Estimates, from a fitted model

Columns: ML-estimated band gap E_g [electron volts]; ML-estimated Debye temperature [K]
KCrS0.22Se1.78: 1.33 268
gallium manganese oxide (Ga2Mn2O7): 2.04 595
Ba6Sc2Si4O17: 6.07 443
B9H4Cl3I0.92Br0.08O: 4.29 229
lanthanum molybdenum oxide (La6MoO12): 3.10 380
TePtS4: 1.19 210
Lu2Pt2SO10: 2.76 334
Tl6CuTe1.71Se0.29O10: 2.24 185
P2Y4O11: 6.84 504
S7Tm2Zr2: 1.66 309
Tb0.99Nd0.01Br3: 4.57 145
SrLaO2F: 5.65 368
sodium yttrium lanthanum telluride (NaY0.92La0.08Te2): 2.25 204
Ca6H2Cr2N8O: 2.15 468
tantalum manganese sulfide (Ta2MnS6): 1.07 234
ZnBi2S1.4Se2.6: 0.83 184
indium bismuth sulfide (In8.03Bi17.97S38): 1.30 204
Br2S4: 2.46 152
potassium tantalum vanadium sulfide (K3Ta2VS11): 1.55 200
Cu0.1Ni0.9O: 3.02 551
BaCu2Ge0.4Sn0.6Se4: 1.61 223
LiSm(RuO3)2: 0.25 430
CsHgSbS3 (#63): 2.29 136
cadmium mercury telluride (Cd0.1Hg0.9Te) (#216): 0.15 138